Approximate values: calculated results with some random noise added.

Going by approximate r2SCAN meta-GGA, the free energy of segregation to grain boundaries for the Ni(Zr) alloy at 900 K should be about -1.13 eV.
Q: What is the approximate r2SCAN+rVV10 with HSE06 band edges conduction offset (film less substrate) for the rhombohedral AlF<sub>3</sub> (0001)/rhombohedral In<sub>6</sub>WO<sub>12</sub> (0001) heterojunction? A: about 3.2 eV.
Q: What is the approximate r2SCAN meta-GGA top of the highest hop in which the guest moves for Vac<sub>W</sub>-mediated Ti<sub>W</sub> diffusion in bcc W (Im-3m)? A: 1.05 eV.
The value we adopt for the approximate r2SCAN meta-GGA binding energy (positive if they attract) (C_O(0) + Mg_Hf(-2) → C_O–Mg_Hf(-2)) of C on O's site next to Mg on Hf's site in HfO2 (Pca21) (remark: C_O–Mg_Hf(-2) has rearranged away from the named sites; the host may rearrange around C_O–Mg_Hf(-2)) is 0.42 eV.
